Compound; Space group; Functional; Predicted band-gap energy [eV]
BaBi2O4; Pnma; ML-DD-r²SCANH with spin-orbit coupling; 3.61
SrTiPt2O7; I-4; ML-HSE06; 2.50
CaScAlSiO6; P2_1/c; ML-HSE06; 6.71
RbGeAsO4·2H2O; P-1; ML-HSE06; 5.71
BaHgNiF6; P-31c; ML-HSE06; 4.37
Ca3AcTi4O12; Pm; ML-HSE06; 0.00
Sr3Eu3Mn2ReO12; C2; ML-HSE06; 0.17
Fe5Co9Ge6S40; C2/m; ML-HSE06; 0.00